La15Mg15Cu10Ag3Ru2 in R-3 | ML-DFT-r2SCAN (remark: probably metallic, and in good metals electrons carry most of the heat) | lower limit of lattice thermal conductivity: 0.485 W/m-K